Machine-learning estimates, not calculations

Within ML-HSE06, As on O's site next to interstitial H in alpha-SnO is found to have a binding energy when E_F lies at the conduction band's bottom of 0.55 eV.
The first-neighbour pair formed by the Nb-on-Hf substitution and a single N atom replacing O in polar orthorhombic HfO2 in Pca21 was studied in estimated HSE06, where its fixed-charge binding energy (q = -1) equals 0.24 eV.
Within surrogate HSE06, the Ca_Al-W_Al complex in wurtzite AlN (remark: shallow levels aren't counted) is found to have a transition level above valence band (0/-1) of 4.39 eV.
W_int in charge state +3 in BeO (wurtzite) was studied in ML-predicted r2SCAN, where its migration barrier equals 2.41 eV.